Calculated results with some random noise added

[approximate r2SCAN] HfO2 in Pca21, Ag migration by the interstitial mechanism, polar orthorhombic, charge +1: E_mig along [0 0 1] = 1.03 eV